Estimated by a model fitted to DFT

In on Al's site next to O on N's site in wurtzite AlN (P63mc) was studied in ML-HSE06, where its binding energy (positive if bound) for (In_Al-O_N)′ from In_Al× + O_N′ equals 1.22 eV.
Be on Si's site next to interstitial Li in 4H-SiC (P63mc) was studied in ML-estimated HSE06 (remark: shallow levels aren't counted), where its ε(0/-) − E_v equals 0.49 eV.
Within ML-HSE06, the (Cd_Si–Lu_Si) defect complex in tetragonal HfSiO4 (#141) is found to have a binding energy (positive if bound) for (Cd_Si-Lu_Si)′ from Cd_Si× + Lu_Si′ of 0.5 eV.
The (F_O–F_i) defect complex in monoclinic HfZrO4 (#7) (alloy in an ordered configuration) was studied in estimated HSE06, where its binding energy (positive if bound) for E_F at midgap equals 0.58 eV.
The (Mg_Mo–H_i) defect complex in 2H-MoS2 was studied in ML-predicted HSE06 (remark: shallow levels aren't counted), where its ε(-/2-) − E_v equals 1 eV.
Within estimated HSE06, the (Fe_In–Ge_In) defect complex in bixbyite In2O3 is found to have a binding energy (positive if bound) for (Fe_In-Ge_In)•• from Fe_In• + Ge_In• of -0.21 eV.
Hf on Ga's site next to Ta on Ga's site in zinc-blende GaAs (F-43m) was studied in ML-HSE06, where its binding energy (positive if bound) for (Hf_Ga-Ta_Ga)••• from Hf_Ga• + Ta_Ga•• equals -0.53 eV.
Within estimated HSE06, C on O's site next to Si on La's site in hexagonal La2O3 (P-3m1) (remark: shallow levels aren't counted) is found to have an ε(7+/5+) − E_v of 2.12 eV.
Cd on Hf's site next to P on Hf's site in monoclinic HfO2 (P21/c) was studied in ML-predicted HSE06, where its binding energy (positive if bound) for (Cd_Hf-P_Hf)′′′ from Cd_Hf′′ + P_Hf′ equals 0.1 eV.
Within surrogate HSE06, the (Re_Ge–Sn_Ge) defect complex in diamond-cubic Ge (remark: shallow levels aren't counted) is found to have an ε(2+/+) − E_v of 0.25 eV.
Ga on Te's site next to S on Te's site in ZnTe (F-43m) was studied in ML-HSE06 (remark: shallow levels aren't counted), where its ε(0/-) − E_v equals 0.54 eV.
The (V_O–Na_i) defect complex in monoclinic InGaZnO4 (#10) (alloy in an ordered configuration) was studied in ML-predicted HSE06, where its binding energy (positive if bound) for (V_O-Na_i)••• from V_O•• + Na_i• equals -0.52 eV.